Ca1 Mg3 O4 in P4/mmm, Al_Ca, in the growth environment that most promotes this defect / ML-r2SCAN with HSE06 band edges (remark: further charges may be stable) / charge-state 0 formation energy (E_F at the VB maximum): 2.2 eV
Co₀.₇₉Ta₀.₂₁ metallic glass / ML-DFT (r2SCAN) (remark: a learned potential made the glass) / average bond distance: 2.60 Å
CsBrO₃ (caesium bromate) in P3₁ / ML-DFT (r2SCAN) / v_t: 1.6 km/s
Ag1 Au1 N2 Zr4 in Amm2 / ML-DFT (r2SCAN) / elastic modulus c13: 106 GPa
Ca1 F5 Ga1 in C2/m / ML-r2SCAN+U shifted to the HSE06 gap / photon energy at which the direct absorption coefficient reaches 1 μm⁻¹: 8.7 eV
TiZrSnB in P-6m2 / ML-DFT (r2SCAN) / imaginary dielectric function ε_2 (interband only) at 1 eV: 28
YbGa2 in P6/mmm / ML-DFT (r2SCAN) / small-sphere absorption in water over the 700–1350 nm range: 7.2 μm²/μm³
Nb7In2Fe2Mo in P-3 / ML-DFT (r2SCAN) / magnetic polarization J: 0.01 T
Nb1 Ni6 Ta1 in Pmm2 / ML-DFT (r2SCAN) / atomisation energy per atom: 5.6 eV/atom
Al1 B1 Mn1 in Cmcm / ML-DFT (r2SCAN) / density of states at the Fermi level: 0.30 per eV per atom
Ga4 Pd6 Sr1 in P-6m2 / ML-r2SCAN+rVV10 / small-sphere absorption in water over the 400–700 nm range: 19 μm²/μm³
K5CsI6 in C2/m / ML-DFT (r2SCAN) / r2SCAN-calculated gap in the absence of spin-orbit effects: 4.7 eV
Hf8CSe4S2N in Ima2 / ML-DFT (r2SCAN) / width of the hyperbolic frequency range: 0.01 eV
BaSe₂ (barium diselenide) in C222₁ / ML-r2SCAN+rVV10 shifted to the HSE06 gap / optical birefringence (λ → ∞): 0.5
TbTm2Ga4Sn2 in I-42m / ML-DFT (r2SCAN) / elastic modulus c13: 44 GPa
Rb3Gd2Br6Cl3 in P-3m1 / ML-hybrid DFT (HSE06) / estimated minimum direct band gap: 5.1 eV